| Formula | Symmetry | Functional | Ionization potential [eV] |
|---|---|---|---|
| hexagonal Re2SSe3(0001) surface | #194 | ML-r²SCAN+rVV10 | 5.35 |